# Surrogate-model predictions for real and hypothetical materials (not simulated directly)

With ML-r2SCAN and r2SCAN+rVV10, we obtain for CdS4Tb2 (space group Fd-3m, cubic) an ε(0) of 13.3.
With ML-r2SCAN+rVV10, we obtain for tin(IV) fluoride (space group Ccce, orthorhombic) an effective hole mass of 5.0 m₀.
With ML-HSE06, we obtain for BeMgTe4Zn2 (space group I-4, tetragonal) a predicted energy band gap of 2.78 eV.
With ML-r2SCAN, we obtain for Ta3W4Zr4 (space group C2/m, monoclinic) a modulus of rigidity of 56 GPa.
With ML-r2SCAN, we obtain for CuLiS3U (space group R3, rhombohedral) an effective hole mass of 5.6 m₀.
With ML-r2SCAN, we obtain for Pu5Pt3 (space group P63/mcm) a free-carrier plasma frequency of 1.67 eV.
Calculations on LiCl(100) [Fm-3m] on a CaCN2(01-12) [R-3m] substrate with ML-r2SCAN+rVV10 with HSE06 band edges yield a hole barrier from the film into the substrate of -1.85 eV.
Calculations on AcLiO2 (space group P4/mmm, tetragonal) with ML-r2SCAN yield a bulk modulus of 118 GPa.